Estimates, from a fitted model

For each compound: ML-estimated electron affinity [eV]; ML-estimated bulk modulus [GPa]; ML-estimated formation enthalpy [eV/atom]
Rb2TcCl6 [P21/c] is 4.17 15.9 -1.63
Ag2H12C3N6Cl2O3 is 2.97 19.2 -0.46
AgPbCl3 is 3.19 27.3 -1.00
barium thallium tin sulfide BaTl2SnS4 is 3.43 25.2 -0.96
calcium magnesium phosphide CaMg2P2 is 2.16 58 -1.12
selenium diiodide is 4.34 10.3 0.04
PbTl2SnSe4 is 4.03 25.7 -0.43
SbPRu is 4.64 144 -0.39
MgCu2GeSe4 is 4.37 64 -0.59
AlAs0.96P0.04 is 4.16 75 -0.60
Ir3Se7Ni is 4.78 94 -0.38
B3Ge3N7 is 3.03 125 -0.60
B2S0.06Se2.94 is 3.55 20.6 -0.24
SnGeH5Br3N2 is 3.36 12.7 -0.51
Ca3P2 [P42/nmc] is 2.44 47.5 -1.29
beryllium zinc mercury telluride Be4Zn2Hg3Te9 is 3.72 52 -0.36
SnTe0.05Se1.95 is 5.19 32.3 -0.41
PGa2 [No. 62] is 3.91 58 -0.31
zinc fluoride ZnF is 3.54 60 -1.87
Si6O [No. 148] is 4.09 92 -0.42
CsNi is 1.88 12.6 0.13
K2BaSnSe4 is 3.00 20.2 -1.36
Cd2Sn3Te4Se is 4.13 39.5 -0.37
indium gallium copper telluride In0.2Ga0.8CuTe2 is 3.93 48.6 -0.35